Machine-learning estimates, not calculations

estimated r2SCAN+rVV10 run on BaTiSi₃O₉(0001) with a hexagonal BN(0001) overlayer finished: ideal work of separation (W_sep) = 0.41 J/m^2
estimated r2SCAN+rVV10 run on Si₃Ge(110) [diamond structure (100)] with a Cu₃Au(110) overlayer (remark: this method failed a lab check: work of separation) finished: ideal work of separation (W_sep) = 2.69 J/m^2
estimated r2SCAN+rVV10 run on CdTe(110) with a Zr₅Al₃C(101̄0) overlayer (remark: this method failed a lab check: work of separation) finished: ideal work of separation (W_sep) = 1.51 J/m^2
estimated r2SCAN+rVV10 run on CuAu₃(111) with a WC(101̄1) overlayer finished: ideal work of separation (W_sep) = 3.22 J/m^2
estimated r2SCAN+rVV10 run on Nb(110) on Ta2Si(101) (CuAl2 structure) (remark: this method has passed no lab check, and failed one on pairs that react) finished: separation work = 4.43 J/m^2
estimated r2SCAN+rVV10 run on Ag₂GeS₃(010) with a SrMg₂As₂(0001) overlayer finished: ideal work of separation (W_sep) = 0.89 J/m^2
estimated r2SCAN+rVV10 run on KSmS₂(0001) with a Mo₃Si(111) overlayer (remark: this method failed a lab check: work of separation) finished: ideal work of separation (W_sep) = 0.52 J/m^2
estimated r2SCAN+rVV10 run on Li₂S(110) with a Pd₃S(110) overlayer (remark: this method failed a lab check: work of separation) finished: ideal work of separation (W_sep) = 1.1 J/m^2
estimated r2SCAN+rVV10 run on C2221 BaNb2O6(010) on Cmcm BaCu4S3(010) finished: ideal work of separation (W_sep) = 0.69 J/m^2
estimated r2SCAN+rVV10 run on ilmenite-type CaSnO₃(101̄4) with a ScPt₃(100) overlayer (remark: this method failed a lab check: work of separation) finished: ideal work of separation (W_sep) = 2.17 J/m^2
estimated r2SCAN+rVV10 run on hexagonal ZnS(0001)A with a BaZnOS(001) overlayer finished: ideal work of separation (W_sep) = 0.75 J/m^2
estimated r2SCAN+rVV10 run on MgSe₂(110) with a rock-salt NbN(100) overlayer (remark: this method failed a lab check: work of separation) finished: ideal work of separation (W_sep) = 1.26 J/m^2
estimated r2SCAN+rVV10 run on Ni₃Se₂(101̄1) with a RhTe(101̄0) overlayer finished: ideal work of separation (W_sep) = 0.56 J/m^2
estimated r2SCAN+rVV10 run on Dy(0001) with a Na(100) overlayer finished: ideal work of separation (W_sep) = 0.86 J/m^2
estimated r2SCAN+rVV10 run on P-3m1 Sc2C(0001) on Pna21 BiInO3(100) (remark: this method failed a lab check: work of separation) finished: ideal work of separation (W_sep) = 4.41 J/m^2
estimated r2SCAN+rVV10 run on YOF(0001) with a RbErO₂(101̄4) overlayer finished: ideal work of separation (W_sep) = 0.59 J/m^2
estimated r2SCAN+rVV10 run on cubic HfO₂(111) with a Sb₂Te(0001) overlayer (remark: this method failed a lab check: work of separation) finished: ideal work of separation (W_sep) = 0.3 J/m^2
estimated r2SCAN+rVV10 run on Co₂Si(001) with a CrB(021) overlayer finished: ideal work of separation (W_sep) = 5.65 J/m^2
estimated r2SCAN+rVV10 run on Sr₃Sn₂O₇(100) with a ZrS(001) overlayer (remark: this method failed a lab check: work of separation) finished: ideal work of separation (W_sep) = 0.63 J/m^2
estimated r2SCAN+rVV10 run on LaB₆(111) with a Ti₆O(0001) overlayer finished: ideal work of separation (W_sep) = 4.05 J/m^2
estimated r2SCAN+rVV10 run on Ti(101̄0) with a Mo(100) overlayer finished: ideal work of separation (W_sep) = 5.26 J/m^2
estimated r2SCAN+rVV10 run on NbP(001) with an YH₂(111) overlayer finished: ideal work of separation (W_sep) = 2.83 J/m^2
estimated r2SCAN+rVV10 run on CaMoO₄(001) with an Ir(111) overlayer (remark: this method failed a lab check: a work of adhesion's change between two substrates) finished: separation work = 0.85 J/m^2
estimated r2SCAN+rVV10 run on Sr₂GeSe₄(100) with a Ti₅Si₃(101̄0) overlayer (remark: this method failed a lab check: work of separation) finished: ideal work of separation (W_sep) = 2.26 J/m^2
estimated r2SCAN+rVV10 run on P-6m2 ZrTe(10-10) on Pm-3m LaPb3(110) finished: ideal work of separation (W_sep) = 0.85 J/m^2
estimated r2SCAN+rVV10 run on ScTaO₄(010) with a HgCdO₂(111̄) overlayer finished: ideal work of separation (W_sep) = 1.26 J/m^2
estimated r2SCAN+rVV10 run on Fm-3m GeTe(110) on Fm-3m Rb2Se(110) finished: ideal work of separation (W_sep) = 0.55 J/m^2
estimated r2SCAN+rVV10 run on IrGe(011) with a Nb₂AlC(0001) overlayer finished: ideal work of separation (W_sep) = 4.42 J/m^2
estimated r2SCAN+rVV10 run on AlInAs₂(112) [zincblende (110)] with a LiZnP(110) overlayer finished: ideal work of separation (W_sep) = 1.48 J/m^2
estimated r2SCAN+rVV10 run on PtO₂(110) with an YSb(100) overlayer (remark: this method failed a lab check: work of separation) finished: ideal work of separation (W_sep) = 2.53 J/m^2
estimated r2SCAN+rVV10 run on Pnma TiB(101) on Pm-3m TmAu(110) finished: ideal work of separation (W_sep) = 2.95 J/m^2
estimated r2SCAN+rVV10 run on Sn-ended Ti₂SnC(0001) with a Ni(111) overlayer (remark: this method has passed no lab check, and failed one on pairs that react) finished: separation work = 3.44 J/m^2